Properties predicted by machine learning for known or invented materials (not simulated directly)

[ML-r²SCAN] Al₇B₁₈ (P6/mmm): ħω_p = 5.56 eV